However they are worded, all statements below give machine-learned estimates of the named method's results, not calculations or measurements. Some random noise has been added.

Based on ML-HSE06, the neutral-pair binding energy (positive when the pair is more stable than its separate neutral parts) for an added Co atom on top of the layer paired with La occupying one W site at nearest-neighbour distance in monolayer WS2 is estimated at 1.9 eV.
Question: For an extra Cl atom between lattice sites and Se substituting for Sb in adjacent positions in the GaSb (F-43m) lattice (remark: all defects neutral), what is the pair binding energy in ML-HSE06? Answer: 1.2 eV.
For the pair binding energy of a vacancy on the Si sublattice and Ru at a site normally held by Zr in adjacent positions in the ZrSiO4 lattice (remark: all defects neutral), ML-HSE06 yields 3.2 eV.
For the Sr-on-W substitution in the first coordination shell of an added Fe atom on top of the layer in monolayer WSe2 (remark: all defects neutral), the ML-HSE06 pairwise binding energy is 1.6 eV.
With the ML-HSE06 functional, the neutral-pair binding energy for a defect pair in anatase TiO2 with substitutional P on the O site next to the Cu-on-Ti substitution works out to 3.7 eV.
In the ML-HSE06 description of a defect pair in 4H-SiC with one H atom in an interstitial position next to the Ta_i defect, the neutral complex binding energy is about 1.79 eV.
System: an extra Ta atom between lattice sites and a single Ta interstitial side by side in CdTe (F-43m); functional: ML-HSE06; association energy (energy released on pairing, with all species neutral): 3.0 eV.
